Values estimated by a neural network for known or invented materials (not simulated directly).

* Hf3Ge2 on Si(111): ML-r²SCAN with HSE06 band edges (remark: this method failed a lab check) Schottky barrier to the conduction band 0.37 eV
* Cu₂Sb/CdZnTe₂(110) interface: ML-r²SCAN with HSE06 band edges (remark: this method failed a lab check) Schottky barrier to the conduction band 0.72 eV
* Ni₃Si/H-terminated diamond(100) interface: ML-r²SCAN with HSE06 band edges (remark: this method failed a lab check) Schottky barrier to the conduction band 4.91 eV
* LaZn₅/β-Ga₂O₃(001) interface: ML-r²SCAN with HSE06 band edges (remark: this method failed a lab check) Schottky barrier to the conduction band 0.01 eV